Estimates from a network trained on simulations (not calculations).

crystal & space group & system & functional & remark & result \\
\hline
amorphous Sb46Se45Te9 & - & - & ML-r2SCAN with HSE06's shift & a learned potential made the glass; this method failed a lab check & predicted Tauc bandgap E_g 0.96 eV \\
KCu₄Zn₂(110) & I4̄c2, no. 120 & - & ML-DFT-r2SCAN & - & work function φ 2.79 eV \\
InAlP₂(021) & Pmc2₁, no. 26 & from the bulk band edges & ML-r2SCAN+rVV10 & - & VBM depth below vacuum 5.61 eV \\
ZnTe₀.₅S₀.₅/In₀.₂₅Ga₀.₇₅As₀.₆₈₇₅P₀.₃₁₂₅ (substrate: GaAs(001)) & - & - & ML-HSE06 + spin-orbit coupling & this method failed a lab check & VBO (ZnS₀.₅Te₀.₅ − In₀.₂₅Ga₀.₇₅As₀.₆₈₇₅P₀.₃₁₂₅) -0.29 eV \\
Ir(111)–1L ZrSe₂ interface & - & - & ML-r2SCAN+rVV10 with HSE06 band edges & this method failed a lab check & n-type SBH 0.47 eV \\
Am₆Mn₂Co₃Pt₂O₂₀ & Cmcm, no. 63 & - & ML-r2SCAN+U & - & predicted band gap E_g 0.00 eV \\
In₀.₅Al₀.₅As₀.₈₁₂₅Sb₀.₁₈₇₅/GaSb (substrate: InP(001)) & - & - & ML-HSE06 + spin-orbit coupling & this method failed a lab check & CBO (GaSb − In₀.₅Al₀.₅As₀.₈₁₂₅Sb₀.₁₈₇₅) 0.37 eV \\
Ta₂MoC₂ & P4/nmm, no. 129 & - & ML-DFT-r2SCAN & - & modulus of rigidity (G) 189 GPa \\
trigonal CaMg₂Sb₂(101̄1)/hexagonal MgTe(112̄0) heterostructure, coincidence cell 3 & - & - & ML-r2SCAN+rVV10 with HSE06 band edges & - & VBO (CaMg₂Sb₂ − MgTe) 1.38 eV \\
LiZn₈GaAl₁₀S₂₄(111) & P1, no. 1 & - & ML-DFT-r2SCAN & - & surface energy per unit area 0.60 J m-2 \\
MgSc₂O₄ & Imma, no. 74 & O self-interstitial (Oᵢ), in the growth limit that most favours this defect & ML-r2SCAN with HSE06 band edges & further charges may be stable & midgap formation energy 2.21 eV \\
ZnCdSn₂AsP₃ & C2, no. 5 & - & ML-DFT-HSE06 & - & ΔH_f -0.19 eV/atom \\
CaZn₃V₄O₁₂ & Im3̄, no. 204 & - & ML-r2SCAN+U & - & bulk modulus B 229 GPa \\
Tm₅Zr₈Ga₁₂Co₅(112̄0) & R3m, no. 160 & - & ML-DFT-r2SCAN & - & work function φ 3.72 eV \\
YPtB & Pbca, no. 61 & - & ML-DFT-r2SCAN & - & bulk modulus B 146 GPa \\
GaPO₄ & I4₁md, no. 109 & - & ML-r2SCAN, quasi-harmonic to first order & - & r2SCAN-calculated average linear thermal expansivity at T = 300 K 6.4 ppm/°C \\